A fitted model's guesses (not simulated directly):

1. MnSSe4·5H2O (space group P-1): ML-r²SCAN+U+rVV10 and HSE06 optical permittivity ε_opt 3.6
2. Sr4Sn3RuO20 (space group Pbca, No. 61): ML-r²SCAN high-frequency dielectric constant ε_∞ (r2SCAN) 4.3
3. K2LiHgCl5 (space group Cmc2_1, No. 36): ML-r²SCAN and r²SCAN+rVV10 optical permittivity ε_opt 2.9
4. SrAsMgNbO6 (space group Pc): ML-r²SCAN+U and HSE06 optical permittivity ε_opt 4.0
5. Cs14Ga2PdW7Se32 (space group C2): ML-r²SCAN and r²SCAN+rVV10 optical permittivity ε_opt 4.6
6. CaTi(BO3)2 (space group P2_1, No. 4): ML-r²SCAN optical permittivity ε_opt 3.7
7. Mg16OSe8S7 (space group I-42m, No. 121): ML-r²SCAN optical permittivity ε_opt 4.1
8. Cs2AgNbS4 (space group Cmce): ML-r²SCAN and r²SCAN+rVV10 optical permittivity ε_opt 4.0
9. Li2BaTa2O7 (space group I4/mmm, No. 139): ML-HSE06 optical permittivity ε_opt 4.1
10. RbAuO2 (space group Pmmm, No. 47): ML-r²SCAN optical permittivity ε_opt 4.1
11. dithallium triselenide (Tl2Se3) (space group Cc, No. 9): ML-r²SCAN high-frequency dielectric constant ε_∞ (r2SCAN) 12
12. HgMnSe2 (space group P-4m2, No. 115): ML-r²SCAN high-frequency dielectric constant ε_∞ (r2SCAN) 8
13. KTbTe2 (space group R-3m, No. 166): ML-r²SCAN optical permittivity ε_opt 6.0
14. RbSc2PS2 (space group P-3m1, No. 164): ML-r²SCAN high-frequency dielectric constant ε_∞ (r2SCAN) 7.7
15. ZnSbF5 (space group C2/c, No. 15): ML-r²SCAN high-frequency dielectric constant ε_∞ (r2SCAN) 2.6
16. Ag2AuVO4 (space group P-42m, No. 111): ML-HSE06 optical permittivity ε_opt 4.6